Values estimated by a neural network for materials that may not exist (not calculations):

## MnF2(101) with a Bi2Ir2O7(100) overlayer
ML-r2SCAN+rVV10 with HSE06 band edges results
remark: this method failed a lab check
Ec − EF at the interface: 2.6 eV

## ZrSiO4(110) with a tetragonal YSi2(001) overlayer
ML-r2SCAN+rVV10 with HSE06 band edges results
remark: this method failed a lab check
Ec − EF at the interface: 1.5 eV

## BaB2Se6(001) with a tetragonal MoO2(101) overlayer
ML-r2SCAN+rVV10 with HSE06 band edges results
remark: this method failed a lab check
Ec − EF at the interface: 1.2 eV

## P41212 Ti5Si4(001) on F-43m ZnS(110)
ML-r2SCAN+rVV10 with HSE06 band edges results
remark: this method failed a lab check
Ec − EF at the interface: 1.3 eV

## LiTaO3(11-20) with a Hf3Te2(001) overlayer
ML-r2SCAN+rVV10 with HSE06 band edges results
remark: this method failed a lab check
Ec − EF at the interface: 1.2 eV

## PbSe(100) with a HfRu(110) overlayer
ML-r2SCAN+rVV10 with HSE06 band edges results
remark: this method failed a lab check
Ec − EF at the interface: -0.2 eV

## CaF2(111) with a TaO2(100) overlayer
ML-r2SCAN+rVV10 with HSE06 band edges results
remark: this method failed a lab check
Ec − EF at the interface: 2.5 eV

## Ba4As2O(110) with a hexagonal NbN(10-10) overlayer
ML-r2SCAN+rVV10 with HSE06 band edges results
remark: this method failed a lab check
Ec − EF at the interface: 1.2 eV